Machine-learning estimates, not calculations

Formula, Method, Remark, Interfacial work of separation [J/m²]
Pt(111) grown on ZnAl2S4(100), ML-predicted r²SCAN+rVV10, this method failed a lab check: work of separation, 1.9
NdSb(100) grown on TaTe2(20-1), ML-predicted r²SCAN+rVV10, -, 0.67
Fm-3m YH2(111) on P-3m1 ZrSe2(0001), ML-predicted r²SCAN+rVV10, this method failed a lab check: work of separation, 1.69
P42/mnm CrO2(101) on Fm-3m Ag(111), ML-predicted r²SCAN+rVV10, -, 1.5
Nb5Se4(100) grown on SrY2O4(001), ML-predicted r²SCAN+rVV10, this method failed a lab check: work of separation, 0.94
NbGe2(10-10) grown on KErS2(10-14), ML-predicted r²SCAN+rVV10, this method failed a lab check: work of separation, 1.06
ScPt(110) grown on Nb3B2(100), ML-predicted r²SCAN+rVV10, -, 3.4
P42/mnm MgH2(100) on I-42m Cu2CdSiTe4(001), ML-predicted r²SCAN+rVV10, -, 0.64
Fm-3m LaSb(100) on I4/mmm Ba3In2O6(001), ML-predicted r²SCAN+rVV10, this method failed a lab check: work of separation, 0.85
AgInTe2(110) grown on MnTiO3(10-14), ML-predicted r²SCAN+rVV10, -, 0.53
Ni2In3(0001) grown on Pt3Ge2(100), ML-predicted r²SCAN+rVV10, -, 2.84
TiSe(10-10) grown on SrO(100), ML-predicted r²SCAN+rVV10, this method failed a lab check: work of separation, 0.29